Surrogate-model predictions for materials that may not exist (not simulated directly).

Q: What does ML-r²SCAN+D3 give for amorphous S₃₃As₆Te₆₁ (remark: a learned potential made the glass)?
A: The formation energy is 0.1 eV/atom.

Q: What does ML-r2SCAN give for amorphous Ge₀.₆₆Al₀.₂₇La₀.₀₇O₀.₉₃₄N₀.₅₉₇ (remark: a learned potential made the glass)?
A: The formation energy is -1.8 eV/atom.

Q: What does ML-r²SCAN+D3 give for amorphous Ga₁₄Sb₂₅Se₆₁ (remark: a learned potential made the glass)?
A: The formation energy is -0.3 eV/atom.

Task: estimate the ML-r2SCAN result for amorphous Si91Ti5Al4 oxide (remark: a learned potential made the glass).
Answer: formation energy -2.9 eV/atom